Estimates for ideal, clean interfaces

P63/mmc nickel arsenide (10-11)/P63/mmc Ti2GaC(0001)
functional: ML-r²SCAN+rVV10
separation work: 4.5 J m⁻²